Surrogate-model predictions

Pm-3m NdB6(111) on P63/mmc Lu(0001) was studied in surrogate r²SCAN+rVV10, where its work of separation equals 2.8 J/m^2.
hexagonal cobalt(0001) on a cubic cobalt monosilicide (110) substrate was studied in surrogate r²SCAN+rVV10, where its work of separation equals 3.7 J/m^2.
Within surrogate r²SCAN+rVV10, Os(0001) on YAlO3(100) (orthorhombic perovskite structure) (remark: this method failed a lab check: a work of adhesion's change between two substrates) is found to have a work of separation of 1.43 J/m^2.
hexagonal Zr₅Al₃C(101̄0) on an orthorhombic AlInN₂(010) [wurtzite (10-10)] substrate was studied in surrogate r²SCAN+rVV10 (remark: this method failed a lab check: work of separation), where its work of separation equals 2.48 J/m^2.
I4/mmm WSi2(101) on Fm-3m KBr(100) was studied in surrogate r²SCAN+rVV10 (remark: this method failed a lab check: work of separation), where its work of separation equals 0.35 J/m^2.
Within surrogate r²SCAN+rVV10, palmierite-type barium orthovanadate (0001) on a trigonal selenium(101̄0) substrate is found to have a work of separation of 0.37 J/m^2.
tetragonal tantalum dioxide (110) on a hexagonal tantalum disilicide (0001) substrate was studied in surrogate r²SCAN+rVV10, where its work of separation equals 2.02 J/m^2.
a silver(001)/ruthenium dioxide (110) (rutile type) stack was studied in surrogate r²SCAN+rVV10 (remark: this method has passed no lab check, and failed one on pairs that react), where its work of separation equals 1.53 J/m^2.
Within surrogate r²SCAN+rVV10, cubic vanadium dihydride (111) on a cubic iron(100) substrate is found to have a work of separation of 3.65 J/m^2.
Within surrogate r²SCAN+rVV10, CsCl-type YbPd(111) on a trigonal CaMg₂As₂(101̄1) substrate (remark: this method failed a lab check: work of separation) is found to have a work of separation of 1.51 J/m^2.
hexagonal Mo₂GaC(0001) on a hexagonal beryllium(0001) substrate was studied in surrogate r²SCAN+rVV10, where its work of separation equals 4.93 J/m^2.
zircon-type hafnium silicate (100) on a hexagonal ScAl₃C₃(0001) substrate was studied in surrogate r²SCAN+rVV10, where its work of separation equals 1.79 J/m^2.
hexagonal magnesium(101̄0) on an orthorhombic Ag₃Sn(001) substrate was studied in surrogate r²SCAN+rVV10, where its work of separation equals 1.51 J/m^2.
cubic cobalt disilicide (111) on a tetragonal SrTiN₂(001) substrate was studied in surrogate r²SCAN+rVV10 (remark: this method failed a lab check: work of separation), where its work of separation equals 1.02 J/m^2.
Within surrogate r²SCAN+rVV10, scheelite-type CaZnF₄(001) on a cubic carbon(100) substrate is found to have a work of separation of 0.47 J/m^2.
Within surrogate r²SCAN+rVV10, Pt(111) on LaOBr(001) (matlockite structure) (remark: this method failed a lab check: a work of adhesion's change between two substrates) is found to have a work of separation of 0.55 J/m^2.
Within surrogate r²SCAN+rVV10, cubic LaMg(110) on a tetragonal V₃B₂(100) substrate is found to have a work of separation of 3.15 J/m^2.
hexagonal Nb₃S₄(101̄0) on a spinel zinc chromite (110) substrate was studied in surrogate r²SCAN+rVV10 (remark: this method failed a lab check: work of separation), where its work of separation equals 1.84 J/m^2.
Fm-3m TaN(100) on P41212 Ti5Si4(001) was studied in surrogate r²SCAN+rVV10, where its work of separation equals 2.69 J/m^2.
P-3m1 CaMg2N2(0001) on Fm-3m K2S(111) was studied in surrogate r²SCAN+rVV10, where its work of separation equals 0.3 J/m^2.
Within surrogate r²SCAN+rVV10, I4/mmm In(110) on R-3m LaCuO2(11-20) (remark: this method failed a lab check: work of separation) is found to have a work of separation of 0.74 J/m^2.
Within surrogate r²SCAN+rVV10, P4/mmm NbIr(110) on Pm-3m HfIr3(111) is found to have a work of separation of 5.55 J/m^2.
Within surrogate r²SCAN+rVV10, rock-salt indium monotelluride (110) on a hexagonal boron nitride (0001) substrate (remark: this method failed a lab check: work of separation) is found to have a work of separation of 0.32 J/m^2.
Within surrogate r²SCAN+rVV10, orthorhombic platinum digermanide (110) on a cubic nickel monoaluminide (110) substrate is found to have a work of separation of 2.26 J/m^2.
Within surrogate r²SCAN+rVV10, a cobalt aluminide (110)/pentamolybdenum trisilicide (101) (W5Si3 type) stack (remark: this method has passed no lab check, and failed one on pairs that react) is found to have a work of separation of 3.99 J/m^2.
α-Pt₂Si(101) on a xenotime terbium phosphate (100) substrate was studied in surrogate r²SCAN+rVV10 (remark: this method failed a lab check: work of separation), where its work of separation equals 0.69 J/m^2.
Within surrogate r²SCAN+rVV10, bcc tungsten(110) on an orthorhombic nickel germanide (101) substrate is found to have a work of separation of 4.37 J/m^2.
fluorite-type nickel disilicide (111) on a MAX-phase Zr₂InN(101̄0) substrate was studied in surrogate r²SCAN+rVV10, where its work of separation equals 1.9 J/m^2.
CsCl-type TmTl(110) on a stannite Cu₂CdGeTe₄(110) substrate was studied in surrogate r²SCAN+rVV10 (remark: this method failed a lab check: work of separation), where its work of separation equals 1.51 J/m^2.
a gold(111)/tungsten dioxide (100) (tugarinovite type) stack was studied in surrogate r²SCAN+rVV10 (remark: this method has passed no lab check, and failed one on pairs that react), where its work of separation equals 1.35 J/m^2.
CsCl-type LiTl(110) on a cubic ruthenium aluminide (110) substrate was studied in surrogate r²SCAN+rVV10, where its work of separation equals 2.42 J/m^2.
Within surrogate r²SCAN+rVV10, 1T-PdTe₂(0001) on a hexagonal sodium antimonide (101̄0) substrate (remark: this method failed a lab check: work of separation) is found to have a work of separation of 0.53 J/m^2.